Estimated by a model fitted to DFT

Compound	Method	Remark	Result
ScAlN2 (110) [wurtzite (10-10)]/Sr3SiO (100) junction	ML-estimated r2SCAN+rVV10	-	work of separation per unit area 1.48 J/m^2
Pm-3m PrB6(111) on Pm-3m BaMoO3(111)	ML-estimated r2SCAN+rVV10	-	work of separation per unit area 2.99 J/m^2
Pt2Si (100)/CsPbCl3 (100) junction	ML-estimated r2SCAN+rVV10	this method failed a lab check: work of separation	work of separation per unit area 0.67 J/m^2
PbS (100)/La2O2S (0001) junction	ML-estimated r2SCAN+rVV10	-	work of separation per unit area 0.5 J/m^2
Ag (111) in contact with corundum-structured Al2O3 (11−20)	ML-estimated r2SCAN+rVV10	this method failed a lab check: a work of adhesion's change between two substrates	interface separation energy 0.74 J/m^2
Pt3Ge2 (001)/NbGa3 (101) junction	ML-estimated r2SCAN+rVV10	-	work of separation per unit area 2.45 J/m^2
Pm-3m FeNi3(110) on R-3 Ba2BiSbO6(11-20)	ML-estimated r2SCAN+rVV10	this method failed a lab check: work of separation	work of separation per unit area 2.33 J/m^2
R3c LiNbO3(11-20) on R-3c InF3(10-14)	ML-estimated r2SCAN+rVV10	-	work of separation per unit area 1.57 J/m^2
Fm-3m Ca(110) on P-3m1 Ta2C(01-11)	ML-estimated r2SCAN+rVV10	-	work of separation per unit area 1.88 J/m^2
K (110)/IrO2 (100) junction	ML-estimated r2SCAN+rVV10	-	work of separation per unit area 2.28 J/m^2
TiRe (110)/Ti5Si3 (10-10) junction	ML-estimated r2SCAN+rVV10	-	work of separation per unit area 5.39 J/m^2
Pnma IrSi(010) on Pnma Ru2Si(001)	ML-estimated r2SCAN+rVV10	-	work of separation per unit area 3.8 J/m^2
Sb (0001) in contact with baddeleyite-structured ZrO2 (−111)	ML-estimated r2SCAN+rVV10	this method failed a lab check: a work of adhesion's change between two substrates	interface separation energy 0.41 J/m^2
Na2Se (111)/TlInSe2 (100) junction	ML-estimated r2SCAN+rVV10	-	work of separation per unit area 0.23 J/m^2